Rough figures, taken from calculations and perturbed at random

crystal & space group & system & method & result \\
\hline
monoclinic HfO2 & P21/c & Ba on Hf's site next to Sc on Hf's site & approximate HSE06 hybrid DFT & E_b for (Ba_Hf-Sc_Hf) (q = -3) from Ba_Hf (q = -2) + Sc_Hf (q = -1) (energy released on pairing) -0.22 eV \\
4H-SiC & P63mc & As on Si's site next to Sc on Si's site & approximate HSE06 hybrid DFT & charge-state transition level (0/1+) under the CBM 3 eV \\